Formula; Space group; Theory; Remark; Result
MgZn4GaAg3; C2/m; ML-r2SCAN; -; cohesive energy including spin-orbit coupling 2.16 eV/atom
ErPdAs2; Cmcm; ML-r2SCAN; -; worst-axis resistivity scaling figure of merit ρ0 × λ 38.9 ×10⁻¹⁶ Ω m²
Na2CdGeTeSe3; Cm; ML-r2SCAN+rVV10; -; mean sound velocity vm 1.62 km/s
KGdSiS4; P63mc; ML-r2SCAN; -; spacing between the uppermost valence band and the next one of like spin 0.015 eV
a-Nb46Ga17In8As29 (at.%); -; ML-r2SCAN+rVV10; a learned potential made the glass; bond length (mean) 2.781 Å
Bi4As2Se3; P-3m1; ML-r2SCAN; -; stiffness matrix element C12 25 GPa
Y4AlAg; F-43m; ML-r2SCAN; -; reflectance at 450 nm 55.4 %
Sm6IrP2; P-62m; ML-r2SCAN; -; reflectance at 550 nm 41.8 %